Properties predicted by machine learning.

ML-r2SCAN meta-GGA run on tin(II) sulfate (space group P2₁/m, #11) (remark: without LO-TO splitting) finished: top optical phonon = 1194 cm-1
ML-r2SCAN meta-GGA run on lanthanum nickel germanide LaNi₄Ge₂ (space group P4₂/mnm, #136) (remark: without LO-TO splitting) finished: top optical phonon = 256 cm-1
ML-r2SCAN meta-GGA run on SnAgCa₂P₃O₁₂ (space group P1̄, #2) (remark: without LO-TO splitting) finished: top optical phonon = 1158 cm-1
ML-r2SCAN+U run on NiGaIn₂SrBaO₁₂ (space group P1̄, #2) (remark: without LO-TO splitting) finished: top optical phonon = 933 cm-1
ML-r2SCAN meta-GGA run on WFeAl₂HoS₄ (space group C2/c, #15) (remark: without LO-TO splitting) finished: top optical phonon = 473 cm-1
ML-r2SCAN meta-GGA run on SrHg₃Si₈O₈N₈ (space group P1, #1) (remark: without LO-TO splitting) finished: top optical phonon = 1146 cm-1
ML-r2SCAN meta-GGA run on MgAgVO4 (space group Pnma) (remark: without LO-TO splitting) finished: top optical phonon = 893 cm-1
ML-r2SCAN+rVV10 run on thallium europium iodide TlEuI₃ (space group Pnma, #62) (remark: without LO-TO splitting) finished: top optical phonon = 127 cm-1
ML-r2SCAN meta-GGA run on strontium lanthanum iridium oxide SrLaIrO₆ (space group P3̄1c, #163) (remark: without LO-TO splitting) finished: top optical phonon = 705 cm-1
ML-r2SCAN meta-GGA run on Rb2B12H12 (space group Fm-3) (remark: without LO-TO splitting) finished: top optical phonon = 2646 cm-1
ML-r2SCAN meta-GGA run on Sr2Ag(AsO4)2 (space group C2/m) (remark: without LO-TO splitting) finished: top optical phonon = 871 cm-1
ML-r2SCAN+rVV10 run on Ga7Si7BSe8 (space group R-3m) (remark: without LO-TO splitting) finished: top optical phonon = 649 cm-1
ML-r2SCAN meta-GGA run on Nd₃Mn₂SiRuO₁₁ (space group Pm, #6) (remark: without LO-TO splitting) finished: top optical phonon = 819 cm-1
ML-r2SCAN meta-GGA run on MnCu₄Si₂Se₇ (space group P1, #1) (remark: without LO-TO splitting) finished: top optical phonon = 425 cm-1
ML-r2SCAN meta-GGA run on rubidium niobium sulfide RbNbS₂ (space group P6₃/mmc, #194) (remark: without LO-TO splitting) finished: top optical phonon = 410 cm-1
ML-r2SCAN meta-GGA run on barium copper iron oxide BaCuFeO₃ (space group P2/c, #13) (remark: without LO-TO splitting) finished: top optical phonon = 716 cm-1